Rough figures, taken from calculations and perturbed at random

* polar orthorhombic HfO2, 1NN complex of a vacancy left by a missing O atom with substitutional Sr on the Hf site: approximate HSE06 (remark: the host may rearrange around Sr_Hf–v_O(+2); the host may rearrange around Sr_Hf(+2)) binding energy for E_F pinned at the host's own trapped hole's level 0.21 eV